compound & symmetry & system & theory & lattice contribution to the thermal conductivity at 300 K (directional average, single isotope per element, r2SCAN + BTE) [W m⁻¹ K⁻¹] \\
\hline
Bi$_{2}$K$_{2}$O$_{6}$Zr & No. 166 & - & ML-r²SCAN & 2.84 \\
lanthanum selenate & No. 15 & temperature: 300 & ML-r²SCAN & 1.14 \\